We used a machine-learned model to estimate what the named method would give for every value below; these are not calculations or measurements. Some random noise has been added.

Q: What is the surrogate HSE06 attachment energy (one extra neutral interstitial joining a neutral cluster, positive if bound) for the Co interstitial attached to a cluster of three Sb substituted next to a vacancy in Ge? A: 2.7 eV.
System: Ag on Si's site next to Pt on Ge's site in zinc-blende SiGe (F-43m, an ordered alloy); functional: surrogate HSE06; complex binding energy (isolated defects minus complex) for neutral pair from neutral constituents: about -0.12 eV.
Surrogate HSE06 predicts the pair binding energy (neutral pair from neutral constituents, isolated defects minus complex) for Hf on Ge's site next to interstitial Au in zinc-blende SiGe (F-43m, an ordered alloy) to be 2.5 eV.
Evaluating the pairing energy (energy released on pairing) for neutral defects for substitutional lithium on the silicon site paired with zinc at an interstitial site in zinc blende SiGe (ordered alloy) with surrogate HSE06 gives 3.8 eV.
If surrogate HSE06 is used for a Cu–Sn defect pair (Cu$_\text{i}$–Sn$_\text{Si}$) in Si (silicon), the resulting association energy for neutral defects (positive means attraction) is about 0.2 eV.
If you need the binding energy (positive if they attract) (between neutral defects) for the W_{Ge}–Niᵢ pair in diamond-cubic Ge, surrogate HSE06 gives 1.15 eV.
Question: For the (Mg$_\text{Si}$ + Ru$_\text{i}$) complex in zinc-blende SiGe (ordered alloy), what is the binding energy (neutral pair from neutral constituents, positive if bound) in surrogate HSE06? Answer: 1.98 eV.
For reference, the surrogate HSE06 binding energy (positive if they attract) (between neutral defects) for vanadium on Ge's site next to interstitial Cu in zinc-blende SiGe (F-43m, an ordered alloy) is 1.6 eV.
In this work, the total vacancy-dopant binding energy for a monovacancy with three As and one Ga substituted in its first shell in diamond-cubic germanium (Fd3̄m, no. 227) (remark: all defects neutral) at the surrogate HSE06 level is 5.0 eV.
Next is a vacant site bordered by one Sn and one In in substitutional positions in Ge (germanium), where surrogate HSE06 puts the total complex binding energy (summed formation energies of the neutral constituents minus that of the neutral cluster) at 1.8 eV.
The surrogate HSE06 prediction for the binding energy (neutral pair from neutral constituents, positive = bound) of the Cr<sub>i</sub>-C<sub>Si</sub> associate in silicon-I is about 0.50 eV.
Entry for a gallium–bromine defect pair (Ga_Si–Br_Si) in zinc-blende SiGe (long-range-ordered alloy): surrogate HSE06 association energy (positive if bound) for neutral defects = 1.2 eV.
The surrogate HSE06 value of the attachment energy (one extra neutral interstitial joining a neutral cluster, positive if bound) for diamond cubic Si (Fd-3m) containing an extra Ti atom between lattice sites attached to the dopant-decorated vacancy C4V is 3.98 eV.
Estimated binding energy (neutral defects, isolated defects minus complex) for the $\mathrm{Mn_{Ge}}$–$\mathrm{Nb_{i}}$ center in zinc-blende Si$_{0.5}$Ge$_{0.5}$ (alloy in an ordered configuration) (surrogate HSE06): 2.3 eV.
